## Sr5CoCuC3O15 (C2/c), at a temperature of 300 K
ML-r²SCAN+U results
isotopically pure lattice thermal conductivity: 1.41 W/m-K

## cesium potassium sodium iodide (Cs3K2NaI6) (P3m1)
ML-r²SCAN+rVV10 results
electron effective mass: 0.37 m0